Machine-learning estimates, not calculations

## wurtzite GaN, nearest-neighbour pair of one Ta atom in place of a host Ga atom and substitutional Ba on the Ga site
estimated HSE06 results
remark: shallow levels aren't counted
+1/0 charge-state transition energy above the VBM: 3.01 eV

## 2H-MoS2 (P63/mmc), selenium in place of one sulfur atom beside indium replacing a molybdenum atom
estimated HSE06 results
remark: shallow levels aren't counted
ε(-1/-2) − E_V: 0.5 eV

## 3C-SiC (F-43m), complex of Bi on the C sublattice and Ta at a site normally held by Si at nearest-neighbour separation
surrogate HSE06 results
binding energy, neutral complex from neutral partners: 0.58 eV

## sinoite (Si2N2O), single P atom replacing Si in the first coordination shell of one C atom in place of a host Si atom
ML-predicted HSE06 results
binding energy (positive if they attract) (Fermi level at the valence band's top): -0.16 eV

## zinc-blende BAs, complex of a vacant arsenic site and interstitial nitrogen
ML-estimated HSE06 results
binding energy (positive if they attract) (v_As(+1) + N_i(-1) → v_As–N_i(0)): 3.62 eV

## α-quartz SiO2, Br_O substitutional defect next to a single Zr atom replacing Si
ML-predicted HSE06 results
binding energy for Br_O(-1) + Zr_Si(0) → Br_O–Zr_Si(-1): 0.86 eV

## α-quartz GeO2 (P3121), nearest-neighbour pair of substitutional Ti on the Ge site and the Ge vacancy
ML-HSE06 results
binding energy (positive if they attract) (Ti_Ge(0) + v_Ge(-2) → Ti_Ge–v_Ge(-2)): 1.08 eV

## ZrO2 (P42/nmc), diffusing Mn interstitials, q = +2, tetragonal
estimated r2SCAN results
hopping barrier for long-range diffusion: 1.77 eV

## bulk 2H-WSe2, 1NN complex of Fe at a site normally held by W with the Se_W substitutional defect
surrogate HSE06 results
remark: shallow levels aren't counted
position of the 0/-1 level above the VBM: 1.01 eV

## polar orthorhombic HfO2, Nb_Hf-H_i complex
ML-estimated HSE06 results
binding energy (positive if they attract) (between neutral defects): 1.87 eV

## diamond-cubic Ge (Fd-3m), complex of P on the Ge site and a Cu_i interstitial
estimated HSE06 results
binding energy (positive if they attract) (P_Ge(+1) + Cu_i(+1) → P_Ge–Cu_i(+2)): -0.31 eV

## wurtzite BeO (P63mc), single O atom replacing Be as a nearest neighbour of a single Fe interstitial
ML-estimated HSE06 results
remark: shallow levels aren't counted
-2/-3 transition level relative to the CBM (downward): 1.15 eV